Surrogate-model predictions

With ML-predicted DFT-HSE06, we obtain for interstitial Na paired with a Fe-for-Hf substitution (Na_i–Fe_Hf) in monoclinic HfO2 a binding energy (positive if they attract) (Fe_Hf(+1) + Na_i(+1) → Fe_Hf–Na_i(+2)) of 0.07 eV.
With estimated DFT-HSE06, we obtain for a Li-for-Zn substitution paired with a Ge-for-Ga substitution (LiZn–GeGa) in monoclinic ZnGaInO4 in P2/m (chemically ordered alloy) a binding energy (positive if they attract) (between neutral defects) of 2.82 eV.
Calculations on a Ti-for-Cu substitution paired with a Ge-for-Cu substitution (TiCu–GeCu) in cuprite Cu2O with ML-estimated DFT-HSE06 yield a binding energy (positive if they attract) (Ge_Cu(0) + Ti_Cu(+1) → Ge_Cu–Ti_Cu(+1)) of 0.14 eV.
With estimated DFT-HSE06, we obtain for interstitial Ni paired with a Zr-for-Ga substitution (Ni_i–Zr_Ga) in monoclinic Ga2O3 a binding energy (positive if they attract) (Zr_Ga(+1) + Ni_i(+2) → Zr_Ga–Ni_i(+3)) of -0.91 eV.
With surrogate DFT-HSE06, we obtain for a N-for-Ge substitution paired with an Au-for-Ge substitution (NGe–AuGe) in zinc-blende SiGe in F-43m (chemically ordered alloy) a binding energy (positive if they attract) (Au_Ge(-1) + N_Ge(0) → Au_Ge–N_Ge(-1)) of 0.8 eV.
Calculations on a W-for-In substitution paired with a Ga-for-P substitution (WIn–GaP) in zinc-blende InP in F-43m with ML-predicted DFT-HSE06 yield a binding energy (positive if they attract) (between neutral defects) of 2.18 eV.
With surrogate DFT-HSE06, we obtain for interstitial H paired with a Te-for-N substitution (H_i–Te_N) in β-Si3N4 a binding energy (positive if they attract) (Te_N(-1) + H_i(-1) → Te_N–H_i(-2)) of 0.03 eV.
Calculations on Hf on Y's site next to Te on O's site in cubic Y2O3 in Ia-3 with ML-DFT-HSE06 yield a binding energy (positive if they attract) (Hf_Y(0) + Te_O(0) → Hf_Y–Te_O(0)) of 0.79 eV.
Calculations on a N-for-O substitution paired with a Li-for-Ge substitution (NO–LiGe) in argutite (GeO2) with ML-predicted DFT-HSE06 yield a binding energy (positive if they attract) (Li_Ge(-3) + N_O(0) → Li_Ge–N_O(-3)) of -0.01 eV.
Calculations on F on O's site next to Hf on Mg's site in MgO in Fm-3m with ML-estimated DFT-HSE06 yield a binding energy (positive if they attract) (Fermi level at the conduction band's bottom) of 0.74 eV.
With ML-predicted DFT-HSE06, we obtain for a Zn-for-W substitution paired with an Al-for-W substitution (ZnW–AlW) in 2H-WSe2 in P6_3/mmc a binding energy (positive if they attract) (Al_W(-2) + Zn_W(-1) → Al_W–Zn_W(-3)) of 0 eV.
Calculations on interstitial Cr paired with an As-for-O substitution (Cr_i–As_O) in α-Al2O3 in R-3c with ML-DFT-HSE06 yield a binding energy (positive if they attract) (between neutral defects) of 3.02 eV.
Calculations on an Y-for-Zn substitution paired with a Ca-for-Zn substitution (YZn–CaZn) in wurtzite ZnO in P6_3mc with ML-predicted DFT-HSE06 yield a binding energy (positive if they attract) (Ca_Zn(0) + Y_Zn(+1) → Ca_Zn–Y_Zn(+1)) of 0.01 eV.
Calculations on a Sc-for-B substitution paired with a Cl-for-N substitution (ScB–ClN) in h-BN with ML-predicted DFT-HSE06 yield a binding energy (positive if they attract) (Cl_N(+2) + Sc_B(0) → Cl_N–Sc_B(+2)) of 1.12 eV.
Calculations on Te on O's site next to interstitial Zr in monoclinic ZrO2 in P21/c with ML-predicted DFT-HSE06 yield a binding energy (positive if they attract) (Te_O(+4) + Zr_i(+4) → Te_O–Zr_i(+8)) of -1.98 eV.
Calculations on substitutional Pt paired with substitutional B (PtGe–BGe) in Ge-I with ML-predicted DFT-HSE06 yield a binding energy (positive if they attract) (Fermi level at mid-gap) of -0.01 eV.
With ML-estimated DFT-HSE06, we obtain for In on Sn's site next to Y on Sn's site in α-SnO in P4/nmm a binding energy (positive if they attract) (In_Sn(-1) + Y_Sn(+1) → In_Sn–Y_Sn(0)) of 0.24 eV.
Calculations on La on Hf's site next to Na on Si's site in HfSiO4 in I41/amd with ML-predicted DFT-HSE06 yield a binding energy (positive if they attract) (La_Hf(-1) + Na_Si(-2) → La_Hf–Na_Si(-3)) of -0.28 eV.
With estimated DFT-HSE06, we obtain for interstitial Cu paired with a single vacancy (Cu_i–Vac_Si) in Si-I a binding energy (positive if they attract) (between neutral defects) of 2.01 eV.
With estimated DFT-HSE06, we obtain for Lu on Ga's site next to interstitial N in wurtzite GaN in P63mc a binding energy (positive if they attract) (Fermi level at the valence band's top) of 0.21 eV.
With ML-estimated DFT-HSE06, we obtain for an In vacancy defect paired with a C-for-O substitution (VIn–CO) in bixbyite In2O3 in Ia-3 a binding energy (positive if they attract) (Fermi level at mid-gap) of 5.46 eV.
Calculations on a Si vacancy defect paired with a Se-for-Si substitution (VSi–SeSi) in 3C-SiC in F-43m with ML-predicted DFT-HSE06 yield a binding energy (positive if they attract) (between neutral defects) of 2.68 eV.
With estimated DFT-HSE06, we obtain for a Mn-for-Zn substitution paired with a Be-for-Zn substitution (MnZn–BeZn) in zinc-blende ZnS in F-43m a binding energy (positive if they attract) (Be_Zn(0) + Mn_Zn(0) → Be_Zn–Mn_Zn(0)) of 0.11 eV.
With ML-estimated DFT-HSE06, we obtain for a Zn-for-Zr substitution paired with a Si-for-Hf substitution (ZnZr–SiHf) in monoclinic ZrHfO4 in Pc (chemically ordered alloy) a binding energy (positive if they attract) (Fermi level at mid-gap) of 0.62 eV.
Calculations on a Zr-for-Sc substitution paired with an Y-for-Sc substitution (ZrSc–YSc) in cubic Sc2O3 in Ia-3 with surrogate DFT-HSE06 yield a binding energy (positive if they attract) (between neutral defects) of 0.12 eV.
With ML-DFT-HSE06, we obtain for a Mg-for-Ga substitution paired with a Fe-for-Ga substitution (MgGa–FeGa) in cubic GaP a binding energy (positive if they attract) (Fe_Ga(0) + Mg_Ga(-1) + h⁺ → Fe_Ga–Mg_Ga(0)) of 0.29 eV.
With ML-predicted DFT-HSE06, we obtain for a Si-for-Sb substitution paired with a Li-for-Ga substitution (SiSb–LiGa) in zinc-blende GaSb in F-43m a binding energy (positive if they attract) (between neutral defects) of -0.09 eV.
Calculations on a Ga-for-Si substitution paired with a Ca-for-Si substitution (GaSi–CaSi) in low quartz (SiO2) with surrogate DFT-HSE06 yield a binding energy (positive if they attract) (Fermi level at mid-gap) of -1.08 eV.
Calculations on Hf on Si's site next to interstitial Mn in ZrSiO4 in I41/amd with ML-predicted DFT-HSE06 yield a binding energy (positive if they attract) (Hf_Si(0) + Mn_i(0) → Hf_Si–Mn_i(0)) of 0.32 eV.
Calculations on a Mg-for-In substitution paired with an Ag-for-In substitution (MgIn–AgIn) in CuAu-I ordered GaInAs2 (chemically ordered alloy) with estimated DFT-HSE06 yield a binding energy (positive if they attract) (Ag_In(-1) + Mg_In(-1) → Ag_In–Mg_In(-2)) of -0.2 eV.
With estimated DFT-HSE06, we obtain for Li on Al's site next to Mn on Al's site in wurtzite AlN in P63mc a binding energy (positive if they attract) (between neutral defects) of 1.6 eV.
Calculations on a Sn-for-Ga substitution paired with a Sc-for-Ga substitution (SnGa–ScGa) in zinc-blende GaAs with estimated DFT-HSE06 yield a binding energy (positive if they attract) (between neutral defects) of 0 eV.